La2BeB4Te3S7 in I4/mmm by ML-hybrid DFT (HSE06) -> high-frequency dielectric constant 6.04
Fe6CoRh5 in Immm by an ML model of the bands' velocities (r²SCAN, with PBEsol's spin-orbit correction) -> intraband plasma energy at the r2SCAN level 5.02 eV
Ca2GaPbN in P21/m, (100) surface by ML-RPBE -> RPBE adsorption energy of Cl -2.04 eV
Ga(010) on Al-ended LiAlO2(101) (γ-LiAlO2 structure) by ML-r²SCAN+rVV10 with HSE06 band edges -> Ec − EF at the interface 2.86 eV
melt-quenched amorphous Si-Bi-O-N (cation ratio Si:Bi = 86:14, N/(N+O) = 0.73) by ML-r²SCAN+rVV10 (remark: a learned potential made the glass) -> density ρ 3.81 g cm⁻³
TaSn2 on diamond(111) by ML-DFT (r2SCAN) -> areal energy density of the interface 3.52 J m⁻²
LiIn2AgSe2S2 in P-4m2 by ML-DD-RSH-CAM with spin-orbit coupling -> predicted energy band gap 2.07 eV
ScSb3S6 in Cmc21 by ML-DFT (r2SCAN) (remark: without LO-TO splitting) -> highest optical phonon frequency at Γ 368 1/cm
LaHfSbO5 in P2_12_12_1 by ML-DFT (r2SCAN) -> static relative permittivity 23.1
trigonal Pr2O3(0001) covered by tetragonal ZrH2(112) by ML-r²SCAN+rVV10 (remark: this method failed a lab check) -> W_sep 1.52 J m⁻²
RbBeInCl4 in P21/m by ML-hybrid DFT (HSE06) -> predicted energy band gap 4.66 eV
Ge solute in Cu at 450 K by ML-DFT (r2SCAN) -> segregation free energy at grain boundaries (ΔF_seg) -0.40 eV
cubic ZrN(100)/rhombohedral Al2O3(0001) contact, coincidence cell 2 by ML-r²SCAN+rVV10 with HSE06 band edges (remark: this method failed a lab check) -> Ec − EF at the interface 3.09 eV
Pt6CoSb2 in P-62m, (10-10) facet by ML-r²SCAN+rVV10 -> surface energy 1.25 J m⁻²
BaSb2F8 in C2/m, (20-1) surface, from the bulk band edges by ML-hybrid DFT (HSE06) -> valence band maximum below the vacuum level 7.77 eV
Rb8SnSb4 in Fd-3m, (111) surface by ML-r²SCAN+rVV10 -> surface energy 0.23 J m⁻²
hexagonal Ru(0001) covered by orthorhombic SiS2(010) by ML-r²SCAN+rVV10 (remark: this method failed a lab check) -> W_sep 1.65 J m⁻²
Co2Al4O9 in C2/m by ML-DFT (r2SCAN) -> formation energy per atom -2.59 eV per atom
crystalline NbC deposited on SiO2 by ML-DFT (r2SCAN) (remark: a learned potential made the glass) -> ideal work of separation with unrelaxed surfaces 0.87 J m⁻²
In/β-Ga2O3(010) interface by ML-r²SCAN with HSE06 band edges (remark: this method failed a lab check) -> Ec − EF at the interface 0.79 eV
Mo2OsP3 in Pnma, (100) facet by ML-BEEF-vdW, on RPBE's structures -> CO adsorption energy (BEEF-vdW) -1.81 eV
chalcopyrite CaGeN2(100) covered by cubic NiAl(110) by ML-r²SCAN+rVV10 (remark: this method failed a lab check) -> W_sep 2.30 J m⁻²
KYHfSe4 in P2_1 by ML-r²SCAN+rVV10 -> hole eff. mass 0.60 m_e
melt-quenched amorphous Si-Zr-O-N (cation ratio Si:Zr = 87:13, N/(N+O) = 0.4) by ML-r²SCAN+rVV10 (remark: a learned potential made the glass) -> density ρ 3.02 g cm⁻³